RbAgMoS4 in I-4, (301) surface by ML-r2SCAN+rVV10 → surface energy σ 0.28 J m-2
interface between Nb(110) and Ni₂Si(210) by ML-r2SCAN+rVV10 (remark: this method failed a lab check) → reversible work per unit area to separate the interface into two free surfaces 4.40 J m-2
TiO₂(110) (P4₂/mnm)/rhombohedral CdCN₂(11-20) interface, coincidence cell 3 by ML-r2SCAN+rVV10 (remark: this method failed a lab check) → work per unit area to separate the interface into two free surfaces 0.70 J m-2
Pd₃VTe₄ in P6₃cm by ML-r2SCAN meta-GGA → free-carrier plasma frequency 2.17 eV
BaGaAlO4 in P4/nbm by ML-r2SCAN and r2SCAN+rVV10 → clamped-ion dielectric permittivity ε(∞) 3.13
junction between K₀.₅Na₀.₅Nb₀.₅Sb₀.₅O₃ and PbHfO₃ grown on La₀.₅Y₀.₅ScO₃(001) by an ML model of a dielectric-dependent hybrid+SOC (remark: this method failed a lab check) → E_c(second layer) - E_c(first layer) -0.04 eV
PtIr₂Al₃ in P4/mmm by ML-r2SCAN meta-GGA → estimated VBM–CBM gap 0.00 eV
cubic NaBr(100)/TaN(10-10) (P-6m2) interface, coincidence cell 4 by ML-r2SCAN+rVV10 (remark: this method failed a lab check) → work per unit area to separate the interface into two free surfaces 0.33 J m-2
Pt host with Os solute at T = 550 K by ML-r2SCAN meta-GGA → ΔG_seg (bulk → GB) 0.01 eV
TaV3AgSb2P5 in P-62m by ML-PBEsol+SOC → resistivity ρ at 300 K 61 μΩ cm
CeMoO4 in C2/c, (11-1) surface, from the bulk band edges by ML-HSE06 hybrid DFT → ionisation energy 5.14 eV
cubic Si(110)/perovskite YCrO₃(110) interface by ML-r2SCAN+rVV10 (remark: this method failed a lab check) → work per unit area to separate the interface into two free surfaces 2.20 J m-2
bcc Cr(100) on trirutile Bi₂MgO₆(110) by ML-r2SCAN+rVV10 with HSE06 band edges (remark: this method failed a lab check) → E_c − E_F at the interface -0.99 eV
cubic Si(111)/tetragonal KAgO(110) interface by ML-r2SCAN+rVV10 with HSE06 band edges → E_v(film) - E_v(substrate) 1.69 eV
amorphous Si48Al40Y12 oxide by ML-r2SCAN meta-GGA (remark: a learned potential made the glass) → estimated electronic gap counting tail states 4.58 eV
amorphous WCaS (atomic ratio W:Ca:S = 11:5:84) by ML-r2SCAN+rVV10 (remark: a learned potential made the glass) → E 14.2 GPa